The following values are all machine-learning estimates of the named functional's results, rather than calculations or measurements. Some random noise has been added.

The ML-r2SCAN number for the segregation energy (dopant energy at the best interface site minus that inside the semiconductor) of interstitial S at the plane of contact between HfW2 and Si(110) (remark: an idealized interface) is about -3.82 eV.
According to ML-r2SCAN, the bulk-to-interface transfer energy (dopant energy at the best interface site minus that in the semiconductor) for Se substituting for Si at the interface between ScPt3 and Si(001) (remark: an idealized interface) equals about -1.68 eV.
Evaluating the segregation energy per dopant atom for the Mg-on-Ge substitution where amorphous Al0.8Y0.2O1.5 meets Ge(001) (remark: an idealized interface; a learned potential made the glass) with ML-r2SCAN gives about -3.2 eV.
This section concerns S on the Ge sublattice at the interface of LaS (relaxed from COD 1539531) on Ge(001) (remark: an idealized interface), whose bulk-to-interface transfer energy (dopant energy at the best interface site minus that in the semiconductor) in ML-r2SCAN is -2.2 eV.
For the Sb_Si substitutional defect located at the Si(001)/alpha-FeSi2 boundary (remark: an idealized interface), the segregation energy expected from ML-r2SCAN is about -0.31 eV.
If ML-r2SCAN is used for one vanadium atom in an interstitial position in the interfacial region of LaSe (relaxed from COD 1539378)/SiGe(001) (remark: an idealized interface), the resulting segregation energy (final minus initial energy as the dopant leaves the semiconductor interior for the best interface site) is -2.08 eV.
Estimated segregation energy (best interface site versus semiconductor bulk, negative values favour pile-up) for As on a host lattice site at the plane of contact between Hf and SiGe(001) (remark: an idealized interface) (ML-r2SCAN): -1.08 eV.
